# ML estimates for real and hypothetical materials

Within ML-r²SCAN, NbRh deposited on CdS(0001) is found to have an interfacial energy of 0.20 J/m2.
Within ML-r2SCAN with HSE06 band edges, Si on La's site in Sr7Ca5La6O21 (P21) (in the growth that favours it most) (remark: further charges may be stable) is found to have a formation energy (EF = Eg/2) of 1.35 eV.
trigonal AgCrMnSb2F16 (P3_1) was studied in ML-r2SCAN+U, where its mh equals 19.6 m₀.
Within ML-r2SCAN+rVV10 with HSE06 band edges, orthorhombic Ba2ZnBi2(110) with a rhombohedral RbErO2(0001) overlayer (remark: 4f levels left out) is found to have a valence band offset Ev(RbErO2) − Ev(Ba2ZnBi2) of -2.31 eV.